# ML estimates for known or invented materials

- Mg3Be8CdO12 (space group Immm): ML-r2SCAN CBM effective mass 0.54 m_e
- Ba4Ca16Si8Br6O5 (space group I4): ML-r2SCAN+rVV10 CBM effective mass 0.66 m_e
- RbCs3Br4 (space group Cmmm): ML-r2SCAN+rVV10 CBM effective mass 0.38 m_e
- Ga7Sb3AsP3Se6 (space group C2/m): ML-r2SCAN+rVV10 CBM effective mass 0.29 m_e
- CaGeCl4 (space group C2/m): ML-r2SCAN+rVV10 CBM effective mass 0.65 m_e
- RbCuThSeS2 (space group Cmcm): ML-r2SCAN+rVV10 CBM effective mass 1.12 m_e
- CaSnTeO6 (space group P312): ML-r2SCAN+rVV10 CBM effective mass 0.45 m_e
- Sn5TeS4 (space group P-42m): ML-r2SCAN CBM effective mass 0.29 m_e
- KLiMn(CO3)(SO4) (space group P2_1): ML-r2SCAN+U CBM effective mass 1.73 m_e
- MgZn4Te5 (space group I-4m2): ML-r2SCAN CBM effective mass 0.138 m_e
- CsCuMoO4 (space group I-4): ML-r2SCAN+U CBM effective mass 3.3 m_e
- LaO(NO3) (space group Pcca): ML-r2SCAN+rVV10 CBM effective mass 7.9 m_e
- Rb3FeO4 (space group P2/c): ML-r2SCAN+U CBM effective mass 15.2 m_e
- Tb2HfO5 (space group Pnma): ML-r2SCAN CBM effective mass 0.76 m_e
- Zn3AlGaO6 (space group R3m): ML-r2SCAN CBM effective mass 0.29 m_e
- RbCdP (space group P4/nmm): ML-r2SCAN+rVV10 CBM effective mass 0.182 m_e